ML-r²SCAN predicts that Ba6Sr15Mg18Zn17Ag4 [Pmmn] has a predicted band gap E<sub>g</sub> of 0.00 eV.

ML-r²SCAN gives Zr<sub>5</sub>Nb<sub>7</sub>Fe<sub>8</sub>Pd [I4/mcm, #140] a predicted band gap E<sub>g</sub> of 0.00 eV.

ML-r2SCAN+U predicts that K6V5O6F7 [Pnma] has a predicted band gap E<sub>g</sub> of 0.42 eV.

ML-r²SCAN gives Tb<sub>2</sub>Pd<sub>2</sub>Cr [P4/mbm, #127] (remark: 4f levels left out) a predicted band gap E<sub>g</sub> of 0.00 eV.

ML-r²SCAN predicts that MgPd<sub>5</sub>Pt<sub>2</sub> [P6<sub>3</sub>, #173] has a predicted band gap E<sub>g</sub> of 0.00 eV.

ML-r²SCAN predicts that ZrSi<sub>2</sub>N<sub>4</sub> [I-4, #82] has a predicted band gap E<sub>g</sub> of 3.12 eV.

ML-PBEsol predicts that Nb<sub>5</sub>Mn<sub>2</sub>Pd<sub>13</sub> [I4/m, #87] has a predicted band gap E<sub>g</sub> of 0.00 eV.

ML-r²SCAN predicts that Zr<sub>8</sub>Al<sub>5</sub>Co<sub>12</sub>Ni<sub>8</sub> [P2/m, #10] has a predicted band gap E<sub>g</sub> of 0.00 eV.

ML-r²SCAN gives Co<sub>4</sub>Si<sub>7</sub> [P-4c2, #116] a predicted band gap E<sub>g</sub> of 0.00 eV.

ML-r²SCAN predicts that Co<sub>2</sub>Ni<sub>3</sub>Ir<sub>2</sub> [C2/m, #12] has a predicted band gap E<sub>g</sub> of 0.00 eV.

ML-r²SCAN predicts that Rh<sub>6</sub>PtAl [C2/m, #12] has a predicted band gap E<sub>g</sub> of 0.00 eV.

ML-r²SCAN gives Ti<sub>2</sub>FeGa<sub>2</sub>IrSn<sub>2</sub> [P-4m2, #115] a predicted band gap E<sub>g</sub> of 0.00 eV.

ML-r²SCAN predicts that Cs<sub>4</sub>Sb<sub>9</sub>S<sub>9</sub> [P-1, #2] has a predicted band gap E<sub>g</sub> of 1.16 eV.

ML-r2SCAN+rVV10 predicts that Na<sub>3</sub>CaEu<sub>2</sub>BiGe<sub>2</sub> [Amm2, #38] has a predicted band gap E<sub>g</sub> of 0.00 eV.

ML-r²SCAN predicts that Nb<sub>4</sub>Ga<sub>4</sub>Ge [I4/mmm, #139] has a predicted band gap E<sub>g</sub> of 0.00 eV.

ML-r2SCAN+rVV10 gives Ba<sub>4</sub>PAt<sub>5</sub> [P2<sub>1</sub>/m, #11] a predicted band gap E<sub>g</sub> of 1.83 eV.